Estimates for ideal, clean interfaces

surrogate r2SCAN+rVV10 gives LiAlSi(100) (F-43m) on SrSnO3(010) (Pnma) a W_sep of 3.15 J/m^2. surrogate r2SCAN+rVV10 gives TaNi2(001) (I4/mmm) on YCo5(10-10) (P6/mmm) a W_sep of 4.71 J/m^2. surrogate r2SCAN+rVV10 gives Cu(100) (Fm-3m) on ScB2(11-20) (P6/mmm) a W_sep of 3.49 J/m^2. surrogate r2SCAN+rVV10 gives Ru(10-11) (P63/mmc) on YbHg(111) (Pm-3m) a W_sep of 2.86 J/m^2. surrogate r2SCAN+rVV10 predicts that CuAl(11-2) (C2/m) on KBiS2(10-14) (R-3m) (remark: this method failed a lab check: work of separation) has a W_sep of 1.01 J/m^2. surrogate r2SCAN+rVV10 predicts that NbB2(10-11) (P6/mmm) on Ru(10-11) (P63/mmc) has a W_sep of 4.56 J/m^2. surrogate r2SCAN+rVV10 predicts that Mg(0001) (P63/mmc) on CoSn(20-21) (P6/mmm) has a W_sep of 1.79 J/m^2. surrogate r2SCAN+rVV10 gives Cmcm V2B3(010) on I-42m Cu2CdSiTe4(001) (remark: this method failed a lab check: work of separation) a W_sep of 1.95 J/m^2. surrogate r2SCAN+rVV10 gives Rh(110) (Fm-3m) on Nb3S4(10-10) (P63/m) a W_sep of 2.63 J/m^2. surrogate r2SCAN+rVV10 gives P4/mbm YB4(100) on Fm-3m Cs2PtCl6(110) (remark: this method failed a lab check: work of separation) a W_sep of 1.22 J/m^2. surrogate r2SCAN+rVV10 predicts that Fm-3m HfN(100) on Fd-3m TiW(111) [bcc (111)] has a W_sep of 3.63 J/m^2. surrogate r2SCAN+rVV10 predicts that Ti5Se4(110) (I4/m) on HfSi2(021) (Cmcm) has a W_sep of 1.1 J/m^2. surrogate r2SCAN+rVV10 gives Sb(0001) in contact with NiSi2(111) (remark: this method has passed no lab check, and failed one on pairs that react) a W_sep of 0.66 J/m^2. surrogate r2SCAN+rVV10 predicts that P4/mmm TiAl(101) on Pnma MoO3(100) (remark: this method failed a lab check: work of separation) has a W_sep of 3.32 J/m^2. surrogate r2SCAN+rVV10 predicts that YH2(110) (Fm-3m) on NbB(001) (Cmcm) has a W_sep of 2.19 J/m^2. surrogate r2SCAN+rVV10 predicts that TiAl(101) in contact with LaPO4(010) (remark: this method failed a lab check: a work of adhesion's change between two substrates) has a W_sep of 1.04 J/m^2. surrogate r2SCAN+rVV10 predicts that I41md TaP(101) on P-3m1 HfTe2(0001) has a W_sep of 0.52 J/m^2. surrogate r2SCAN+rVV10 predicts that Rh(001) in contact with layered boron nitride-structured BN(0001) (remark: this method failed its lab check) has a W_sep of 0.69 J/m^2. surrogate r2SCAN+rVV10 predicts that P63/mmc Cd(0001) on R-3m CaCN2(01-12) (remark: this method failed a lab check: work of separation) has a W_sep of 0.45 J/m^2. surrogate r2SCAN+rVV10 gives InGaP2(100) (P-4m2) [zincblende (110)] on Ge3N4(10-10) (P31c) a W_sep of 2.07 J/m^2. surrogate r2SCAN+rVV10 predicts that FePt(100) (P4/mmm) on Ge(100) (Fd-3m) (remark: this method failed a lab check: work of separation) has a W_sep of 2.65 J/m^2. surrogate r2SCAN+rVV10 gives Zr3Ge(100) (P42/n) on BiOI(001) (P4/nmm) (remark: this method failed a lab check: work of separation) a W_sep of 1.01 J/m^2. surrogate r2SCAN+rVV10 gives Ru(10-11) (P63/mmc) on CrSBr(001) (Pmmn) (remark: this method failed a lab check: work of separation) a W_sep of 0.62 J/m^2. surrogate r2SCAN+rVV10 gives P6/mmm NbAu2(10-10) on R-3m Sr2NI(0001) (remark: this method failed a lab check: work of separation) a W_sep of 0.74 J/m^2.